Machine-learning estimates for possibly hypothetical materials (not simulated directly):

With an ML model of a dielectric-dependent hybrid + spin-orbit coupling, we obtain for the interface of LaAl0.5In0.5O3 with Ba0.5Pb0.5Sn0.25Ti0.75O3 on TbScO3(001) (remark: this method failed a lab check) a ΔE_v (LaAl0.5In0.5O3 relative to Ba0.5Pb0.5Sn0.25Ti0.75O3) of -0.71 eV.